ML estimates for possibly hypothetical materials (not first-principles results):

crystal	symmetry	case	theory	remark	result
Tl2BeSiSe4	I-42m	(110) surface	ML-r²SCAN	-	IP 4.69 eV
rhombohedral Al2Yb4Sb2O3	R-3m	-	ML-r²SCAN	-	shear modulus of elasticity 47.4 GPa
tetragonal AgZnCu2	P4/mmm	-	ML-r²SCAN	-	electron-phonon resistivity at 300 K 3.96 μΩ-cm
tetragonal Co2MgYLa	P4/mmm	-	ML-r²SCAN	-	plasma frequency 2.17 eV
Y2Ca2Ga	Immm	-	ML-r²SCAN	without LO-TO splitting	highest phonon wavenumber at q = 0 (without LO–TO splitting) 184 1/cm
amorphous Tm0.7Sr0.3O1.35 on monolayer MoS2	-	-	ML-r2SCAN with hybrid band edges	a learned potential made the glass; this method failed a lab check; 4f levels left out	conduction band discontinuity (Tm0.7Sr0.3O1.35 minus MoS2) 3.43 eV
Cu/HfSiO4 stack	-	-	ML-r²SCAN	a learned potential made the glass; this method failed a lab check	effective workfunction Φ_eff 4.27 eV
CsAl3Sn2F18	P3m1	-	ML-r²SCAN	-	compression modulus 29.1 GPa
tetragonal ErTlSe4	P4/nbm	-	ML-r²SCAN	-	electronic dielectric permittivity εel (r2SCAN meta-GGA) 9.3
Ra2EuB6O12	R-3	-	ML-GGA-PBEsol	-	predicted band gap Eg 0.00 eV
triclinic Pd2TlCs3Br6Cl8	P-1	-	ML-r2SCAN+rVV10	-	hole effective mass 3.7 m0
AgMg(110) on RuO2(110) (rutile structure)	-	-	ML-r2SCAN+rVV10	this method failed a lab check	reversible work per unit area to separate the interface into two free surfaces 2.56 J m⁻²
hexagonal potassium selenide (K2Se)	P63	-	ML-HSE06	-	predicted band gap Eg 2.87 eV
a-SiO2/(La,Pm)Ox/a-HfO2 (La:Pm = 50:50 in the interlayer)	-	-	ML-r²SCAN	a learned potential made the glass; this method failed a lab check; the HfO2 is largely crystalline	Vth change -0.608 V
rhombohedral Au3PrF12	R-3c	-	ML-r²SCAN	-	high-frequency dielectric constant 2.61
(100) tetragonal AlPrNa2S4 surface	I-42m	from the bulk band edges	ML-HSE06	4f levels left out	IP 6.82 eV
monolayer SnSe on Ag(100)	-	-	ML-r2SCAN+rVV10	-	unrelaxed work of separation W_sep 0.89 J m⁻²
NaSbO3/KxNa1−xNbO3 (x = 0.5) heterojunction (substrate: Sr0.5Pb0.5Zr0.5Sn0.5O3(001))	-	-	an ML model of a dielectric-dependent hybrid + SOC	this method failed a lab check	CBM of K0.5Na0.5NbO3 relative to NaSbO3 0.80 eV
rhombohedral Sr8Ag2BPd2	R3m	-	ML-r²SCAN	-	compression modulus 22.2 GPa
(110) tetragonal NaPN2 surface	I-42d	-	ML-r2SCAN+rVV10	-	IP 5.53 eV
rhombohedral PrKS2	R-3m	-	ML-DD-r2SCANH with spin-orbit coupling	4f levels left out	predicted band gap Eg 3.78 eV
monoclinic C10H12N2O6S2	P21/c	Va_H migration, ion charge: 2, path: the easiest	ML-HSE06 on a learned potential's paths	-	migration energy 0.73 eV
triclinic KMo2P4O14	P-1	-	ML-r2SCAN+U and HSE06	-	static dielectric constant κ 7.4
Au(111) on TiB(210) (FeB structure)	-	-	ML-r2SCAN+rVV10	this method failed a lab check	reversible work per unit area to separate the interface into two free surfaces 3.13 J m⁻²